Estimated by a model fitted to DFT

formula; symmetry; system; method; result
bixbyite In₂O₃; Ia3̄; C(In)-C(O); ML-predicted HSE06; E_b (positive = bound) for C(In)• + C(O)•• + e⁻ → (C(In)-C(O))•• 3.25 eV
zincblende ZnSe; F4̄3m; N(Se)-Ti(Zn); surrogate HSE06; E_b (positive = bound) for N(Se)′ + Ti(Zn)•• → (N(Se)-Ti(Zn))• 1.21 eV
zincblende InP; -; Sc(In)-Hᵢ; surrogate HSE06; E_b (positive = bound) for n-type limit, E_F = E_c 0.25 eV
hafnon (HfSiO₄); -; Si(Hf)-Sn(Hf); estimated HSE06; E_b (positive = bound) for Si(Hf)× + Sn(Hf)′′ → (Si(Hf)-Sn(Hf))′′ 0.67 eV
m-ZrO₂; -; Cu(Zr)-Clᵢ; ML-HSE06; E_b (positive = bound) for Cu(Zr)′ + Clᵢ• → (Cu(Zr)-Clᵢ)× 1.63 eV
ZnGaInO₄; P2/m; Mg(Zn)-Y(Ga), chemically ordered alloy; ML-estimated HSE06; E_b (positive = bound) for Mg(Zn)× + Y(Ga)• → (Mg(Zn)-Y(Ga))• 0.02 eV
4H-SiC; -; As(Si)-Mg(Si); ML-predicted HSE06; E_b (positive = bound) for E_F = E_v + E_g/2 0.9 eV
wurtzite GaN; -; O(N)-Sb(Ga); surrogate HSE06; E_b (positive = bound) for O(N)• + Sb(Ga)•• → (O(N)-Sb(Ga))••• -1.44 eV
α-Al₂O₃; R3̄c; O(Al)-Va(Al); surrogate HSE06; E_b (positive = bound) for O(Al)′ + Va(Al)′′′ → (O(Al)-Va(Al))′′′′ -0.32 eV
diamond cubic Si; -; Pd(Si)-S(Si); surrogate HSE06; E_b (positive = bound) for Pd(Si)′ + S(Si)• → (Pd(Si)-S(Si))× 1.72 eV
wurtzite AlN; -; C(Al)-Si(Al); ML-predicted HSE06; E_b (positive = bound) for C(Al)′′′ + Si(Al)′ → (C(Al)-Si(Al))′′′′ 2.33 eV
h-BN; P6₃/mmc; Al(B)-Re(B); ML-predicted HSE06; E_b (positive = bound) for Al(B)× + Re(B)• → (Al(B)-Re(B))• 0.44 eV
monoclinic HfO₂; P2₁/c; Ba(Hf)-Nᵢ; estimated HSE06; E_b (positive = bound) for Ba(Hf)′ + Nᵢ•• → (Ba(Hf)-Nᵢ)• 1.99 eV
diamond-cubic Ge; -; Mo(Ge)-O(Ge); ML-estimated HSE06; E_b (positive = bound) for neutral defects 1.84 eV
alpha-quartz SiO2; P3221; B on Si's site next to interstitial O; ML-HSE06; E_b (positive = bound) for neutral defects 1.99 eV
alpha-quartz GeO₂; P3₁21; Al(Ge)-Ca(Ge); ML-estimated HSE06; E_b (positive = bound) for neutral defects 1.51 eV
ZrHfO₄; Pc; Ta(Hf)-Te(O), chemically ordered alloy; surrogate HSE06; E_b (positive = bound) for Ta(Hf)• + Te(O)•• → (Ta(Hf)-Te(O))••• 0.13 eV
cubic GaAs; -; Mn(Ga)-Cuᵢ; ML-predicted HSE06; E_b (positive = bound) for Mn(Ga)× + Cuᵢ• → (Mn(Ga)-Cuᵢ)• 0.41 eV
Cu2O; Pn-3m; C on O's site next to Cl on O's site; ML-predicted HSE06; E_b (positive = bound) for neutral defects 1.16 eV
cubic diamond (C); -; As(C)-Feᵢ; surrogate HSE06; E_b (positive = bound) for As(C)× + Feᵢ′ → (As(C)-Feᵢ)′ 2.84 eV